ML-hybrid DFT (HSE06) predicts that NiCa₅Ru₄Ga₂O₁₆ (space group Pm, #6) has a predicted Eg of 0.39 eV. ML-r²SCAN with HSE06 band edges predicts that Y₂C/ZnS(110) (remark: this method failed a lab check) has an electron Schottky barrier of 0.81 eV. ML-DFT (r2SCAN) predicts that CaZr₁₂C₈O₈ (space group P1, #1) has a compression modulus of 159 GPa. ML-DFT (r2SCAN) predicts that Li2In2SiS6 (space group Cc) has a static εr of 8.8.